Surrogate-model predictions

1. HfSiS(001)/LiGa(100) stack: ML-predicted r2SCAN+rVV10 W_sep 0.5 J/m²
2. ScSi(010)/RuAl2(001) stack: ML-predicted r2SCAN+rVV10 (remark: this method failed a lab check: work of separation) W_sep 2.4 J/m²
3. PtSn(10-10)/AlAs(110) stack: ML-predicted r2SCAN+rVV10 (remark: this method failed a lab check: work of separation) W_sep 1.6 J/m²
4. Hf2Si(101)/TaS2(0001) stack: ML-predicted r2SCAN+rVV10 W_sep 2.1 J/m²
5. Pm-3m LaPb3(100) on I41/amd ThSiO4(110): ML-predicted r2SCAN+rVV10 (remark: this method failed a lab check: work of separation) W_sep 0.9 J/m²
6. film of Pt3Sn(111) on N-terminated TaN(10−12) (tungsten carbide type): ML-predicted r2SCAN+rVV10 (remark: this method has passed no lab check, and failed one on pairs that react) W_sep 2 J/m²
7. LaZn(111)/TaC(100) stack: ML-predicted r2SCAN+rVV10 W_sep 2.1 J/m²
8. P63/mmc Mg(10-11) on Pm-3m NiAl(110): ML-predicted r2SCAN+rVV10 W_sep 2 J/m²
9. Ag(100)/Ta2Ni(101) stack: ML-predicted r2SCAN+rVV10 W_sep 3.1 J/m²
10. Pr(0001)/SrZn2As2(0001) stack: ML-predicted r2SCAN+rVV10 (remark: this method failed a lab check: work of separation) W_sep 2 J/m²
11. CdCl2(0001)/InF3(01-12) stack: ML-predicted r2SCAN+rVV10 W_sep 0.3 J/m²
12. film of V(110) on monoclinic tungsten trioxide-type WO3(−101): ML-predicted r2SCAN+rVV10 (remark: this method failed a lab check: a work of adhesion's change between two substrates) W_sep 2.2 J/m²
13. ThIr5(0001)/Pt6Si5(001) stack: ML-predicted r2SCAN+rVV10 W_sep 4.9 J/m²
14. B13C2(0001)/Er2O2Se(0001) stack: ML-predicted r2SCAN+rVV10 (remark: this method failed a lab check: work of separation) W_sep 2.2 J/m²
15. BaMoO3(100)/CoGa(110) stack: ML-predicted r2SCAN+rVV10 W_sep 2.1 J/m²
16. film of Sc(0001) on Ti-terminated 211 MAX-type Ti2SnC(0001): ML-predicted r2SCAN+rVV10 (remark: this method has passed no lab check, and failed one on pairs that react) W_sep 3.4 J/m²